{"compound": "β-Ga2O3/β-AlGaO3 heterojunction on a (001) β-AlIn0.5Ga0.5O3 substrate", "method": "an ML model of a dielectric-dependent hybrid+SOC", "remark": "this method failed a lab check", "VBO (β-Ga2O3 − β-AlGaO3) [eV]": 0.1}
{"compound": "amorphous Si0.7Y0.21Ti0.09OxNy (N/(N+O) = 0.08)", "method": "an ML model of a learned potential", "mass per unit volume [g/cm3]": 3.0}
{"compound": "tetragonal CuMo2Pt9", "space_group": "P4/mmm, no. 123", "system": "(110) surface plane", "method": "ML-r²SCAN", "electron work function [eV]": 5.1}
{"compound": "monoclinic Br6K2Th", "space_group": "P2_1/c, no. 14", "system": "neutral Br vacancy, under bromine-rich conditions", "method": "ML-r²SCAN+rVV10", "ΔEf [eV]": 3.7}